Estimates, from a fitted model

Columns: ML-estimated bandgap [electron volts]; ML-estimated formation enthalpy per atom [eV/atom]; ML-estimated atomic volume Ω [Å³]; ML-estimated thermal conductivity λ [W/(m K)]; ML-estimated Debye temperature [K]
Sn2Cd3Na2S8 = 2.5 -0.80 25.2 1.28 205
Nd2Ge2O7 = 4.9 -2.9 13.26 2.21 435
Cd0.99Co0.01S = 2.5 -0.77 24.9 10.5 216
Sn1.5Pb0.5SbS2I3 = 1.5 -0.42 33.4 0.423 142
KSb9Se14 = 1.1 -0.33 28.0 0.73 172
BiCuBaSe3 = 1.0 -1.0 27.2 0.496 189
Li0.475Tl0.025GePb1.75S4 = 2.0 -0.59 24.1 0.64 201
Cd2AgInS4 = 1.9 -0.64 24.7 2.00 209